Estimated by a model fitted to DFT

{"compound": "cubic BeSe(111)A with a cubic BaF₂(111) overlayer", "method": "surrogate r²SCAN+rVV10", "work of separation (WoS) [J/m²]": 0.68}
{"compound": "cubic HfRu(110) with a fcc Co(100) overlayer", "method": "surrogate r²SCAN+rVV10", "work of separation (WoS) [J/m²]": 4.25}
{"compound": "tetragonal CoGa₃(001) with a cubic TiN(100) overlayer", "method": "surrogate r²SCAN+rVV10", "work of separation (WoS) [J/m²]": 2.01}
{"compound": "cubic NbC(100) with an α-Ga(100) overlayer", "method": "surrogate r²SCAN+rVV10", "work of separation (WoS) [J/m²]": 1.28}
{"compound": "tetragonal Cr₅B₃(101) with a fcc Pd(100) overlayer", "method": "surrogate r²SCAN+rVV10", "work of separation (WoS) [J/m²]": 4.92}
{"compound": "pyrite-type PdAs₂(100) with a rhombohedral Ni₃Se₂(011̄2) overlayer", "method": "surrogate r²SCAN+rVV10", "work of separation (WoS) [J/m²]": 1.46}
{"compound": "rhombohedral AgScO₂(011̄2) with a vacancy-ordered double perovskite Cs₂ZrCl₆(100) overlayer", "method": "surrogate r²SCAN+rVV10", "work of separation (WoS) [J/m²]": 0.23}
{"compound": "orthorhombic YGe₃(001) with a fcc Pd(110) overlayer", "method": "surrogate r²SCAN+rVV10", "work of separation (WoS) [J/m²]": 3.68}